Rough figures, taken from calculations and perturbed at random.

When Si0.5Ge0.5 contacted by amorphous Ti0.50(Si,Ge)0.50 (sample 3) with B in place of Ge at site 3 of plane 4 (neighboring atoms: 3 Ge, 1 Si) is treated with approximate r2SCAN (VASP, relaxed), the shift of the electron barrier is about 0.60 eV.
The table lists the approximate r2SCAN+rVV10 with HSE06 band edges electron barrier for Hf3Te2(001) on La2Zr2O7(110) (remark: this method failed a lab check: a barrier's change between two metals on one substrate) as 2.91 eV.
The approximate r2SCAN with HSE06 band edges data give the electron barrier for a Co/β-Ga2O3(100) stack (remark: this method failed its lab check) as 0.4 eV.
Based on approximate DFT-HSE06, the binding energy (positive if they attract) (Al_Zr(0) + La_Zr(0) → Al_Zr–La_Zr(0)) for a substitutional La impurity at the Zr site next to a substitutional Al impurity at the Zr site in monoclinic ZrO2 (P21/c, monoclinic) (remark: the host may rearrange around Al_Zr–La_Zr(0)) is estimated at about 2.41 eV.
Estimated energy relative to the main interface site (in place of As, in the seventh atomic layer of GaAs) for C in place of As or P at the interface of In0.5Ga0.5P on GaAs(001) (1.56×10¹⁴ per cm²) (approximate DFT-r2SCAN): -0.1 eV.
